Machine-learning estimates, not calculations

estimated r2SCAN+rVV10 gives a monoclinic Sc2Si2O7(010)/TiO2(101) [P4_2/mnm] stack a work of separation of 1.14 J/m².

estimated r2SCAN+rVV10 predicts that a bcc Ta(110)/L12 NbRh3(100) stack has a work of separation of 5.99 J/m².

estimated r2SCAN+rVV10 predicts that an orthorhombic NiSi(001)/rhombohedral BaTiF6(10-10) stack (remark: this method failed a lab check: work of separation) has a work of separation of 0.43 J/m².

estimated r2SCAN+rVV10 gives an orthorhombic GeSe(100)/hexagonal ZnS(0001)A stack a work of separation of 0.28 J/m².

estimated r2SCAN+rVV10 gives an α2-Ti3Al(20-21)/monoclinic CaTiSiO5(100) stack (remark: this method failed a lab check: work of separation) a work of separation of 2.06 J/m².

estimated r2SCAN+rVV10 gives a hexagonal Zr(10-11)/orthorhombic CaZrO3(001) stack (remark: this method failed a lab check: work of separation) a work of separation of 2.16 J/m².

estimated r2SCAN+rVV10 predicts that Fm-3m TbTe(100) on P-3m1 Ta2C(0001) has a work of separation of 2.13 J/m².

estimated r2SCAN+rVV10 predicts that an antifluorite K2S(111)/fluorite CaF2(111) stack has a work of separation of 0.21 J/m².

estimated r2SCAN+rVV10 gives Fd-3m TiW(111) [bcc (111)] on P-3m1 Pr2O2Se(01-11) (remark: this method failed a lab check: work of separation) a work of separation of 1.92 J/m².

estimated r2SCAN+rVV10 gives a trigonal Ta2C(0001)/trigonal Ag2BaS2(0001) stack (remark: this method failed a lab check: work of separation) a work of separation of 2.12 J/m².

estimated r2SCAN+rVV10 predicts that a cubic Rb2O(110)/orthorhombic LaYO3(100) stack has a work of separation of 1.03 J/m².

estimated r2SCAN+rVV10 gives a cubic SrSe(100)/orthorhombic Na2PtO2(010) stack a work of separation of 0.74 J/m².

estimated r2SCAN+rVV10 predicts that a cubic LaPt2(100)/cubic SrTiO3(100) stack (remark: this method failed a lab check: work of separation) has a work of separation of 2.88 J/m².

estimated r2SCAN+rVV10 predicts that an orthorhombic Pd7Se4(100)/orthorhombic NiGe(101) stack has a work of separation of 2.47 J/m².

estimated r2SCAN+rVV10 gives an orthorhombic Sr2In2O5(100)/perovskite KMgH3(110) stack a work of separation of 2.12 J/m².

estimated r2SCAN+rVV10 gives a hexagonal Ru(0001)/monoclinic SrBi2O4(100) stack (remark: this method failed a lab check: work of separation) a work of separation of 1.08 J/m².

estimated r2SCAN+rVV10 gives a rhombohedral Ni3Se2(01-12)/cubic LaRh2(100) stack a work of separation of 2.63 J/m².

estimated r2SCAN+rVV10 predicts that a bcc Na(110)/cubic Ir3Ge7(110) stack has a work of separation of 1.54 J/m².

estimated r2SCAN+rVV10 gives a B2 VTc(110)/cubic Si(110) stack (remark: this method failed a lab check: work of separation) a work of separation of 4.11 J/m².

estimated r2SCAN+rVV10 predicts that Zr(0001) on ZnF2(110) (rutile structure) (remark: this method failed a lab check: a work of adhesion's change between two substrates) has a work of separation of 1.8 J/m².

estimated r2SCAN+rVV10 gives the Mo2C(101) (ζ-Fe2N structure)/La(111) interface (remark: this method has passed no lab check, and failed one on pairs that react) a work of separation of 3.22 J/m².

estimated r2SCAN+rVV10 predicts that the W-terminated W2B(001) (CuAl2 structure)/TiAl(101) interface (remark: this method has passed no lab check, and failed one on pairs that react) has a work of separation of 5.01 J/m².

estimated r2SCAN+rVV10 gives a hexagonal Co(0001)/hexagonal Cr2AlC(10-10) stack a work of separation of 2.63 J/m².

estimated r2SCAN+rVV10 predicts that a scheelite-type SrZnF4(101)/wurtz-kesterite Ag2ZnSiS4(010) stack has a work of separation of 0.57 J/m².

estimated r2SCAN+rVV10 gives a tetragonal WSi2(101)/cubic TiRu(110) stack a work of separation of 4.76 J/m².

estimated r2SCAN+rVV10 gives Pm-3m YPt3(100) on I4/mcm CoSn2(101) a work of separation of 3.18 J/m².

estimated r2SCAN+rVV10 predicts that an orthorhombic V6Si5(110)/cubic FeNi3(111) stack has a work of separation of 4.71 J/m².

estimated r2SCAN+rVV10 gives an A15 Nb3Au(110)/tetragonal HgCdTe2(112) [zincblende (110)] stack (remark: this method failed a lab check: work of separation) a work of separation of 2.34 J/m².

estimated r2SCAN+rVV10 gives Pm-3m LaPd3(110) on P-6m2 NbN(10-10) a work of separation of 2.32 J/m².

estimated r2SCAN+rVV10 predicts that a cubic Mo3Ge(100)/orthorhombic AlGaN2(010) [wurtzite (10-10)] stack (remark: this method failed a lab check: work of separation) has a work of separation of 2.76 J/m².

estimated r2SCAN+rVV10 gives a zinc-blende AlSb(111)B/trigonal MgI2(0001) stack a work of separation of 0.22 J/m².

estimated r2SCAN+rVV10 predicts that P4/mbm Hf3Si2(110) on Fm-3m Co2MnGa(110) has a work of separation of 4.12 J/m².